Estimates, from a fitted model

For each compound: ML-estimated lattice parameter [ångströms]; ML-estimated characteristic Debye temperature [K]; ML-estimated thermal conductivity [W/(m K)]
CsZr2As3O12 (R-3c, rhombohedral) 8.1, 383, 3.33
P-62m MgInS 4.27, 244, 9.6
R-3c GdAg3Sn7 8.9, 197, 12.4
KSi2Au4 (I-4c2, tetragonal) 8.8, 185, 15.1
Ba0.93Sr2.07V2O8 (R-3m, rhombohedral) 5.71, 364, 1.90
Ba2NaLaTi4O12 (I4/mcm, tetragonal) 4.77, 489, 1.74
P4/nbm RbPrS4 6.4, 249, 1.36
I4/mmm EuRh2B0.12P1.88 5.04, 288, 6.3
CsYbF4 (P3_2, trigonal) 7.7, 239, 1.58
I4/mcm Al5Sb3 8.1, 270, 23.6
ErNi2Pb2 (I4/mmm, tetragonal) 4.64, 187, 18.0
Ta0.45Pb0.55 (Im-3m, cubic) 6.24, 170, 6.3